Wherever a method is named below, the value is a machine-learned estimate of what it would give, not a calculation or measurement. Some random noise has been added.

Note on the Fe-on-Si substitution and H at a site normally held by Ge in adjacent positions in the SiGe, ordered as zinc blende (the real alloy is random) lattice: complex binding energy (sum of the two neutral formation energies minus that of the neutral pair) with ML-estimated HSE06 is about 2.19 eV.
Modelling the H_i defect in the interfacial region of Pt7Cu (relaxed from COD 9017665)/SiGe(110) (remark: an idealized interface) with ML-estimated r2SCAN, one finds that the minimum segregation energy (interface minus semiconductor interior, at the most favourable site) is -1.6 eV.
In this work, the total neutral-cluster binding energy for the vacancy-centred Ge2Sn2V cluster in Si (Fd-3m) at the ML-estimated HSE06 level is 2.9 eV.
In the ML-estimated HSE06 description of a defect pair in SiGe with Se occupying one Ge site next to S at a site normally held by Si, the binding energy (energy released when two neutral defects form a neutral pair) is 1.9 eV.
